Estimated by a model fitted to DFT

ML-predicted r²SCAN+rVV10 run on I4/m Nb21S8(110) on Fm-3m Rh(111) finished: work of interfacial separation = 5.18 J/m^2
ML-predicted r²SCAN+rVV10 run on Pnma Nb2C(100) on Im-3m Fe(100) finished: work of interfacial separation = 3.63 J/m^2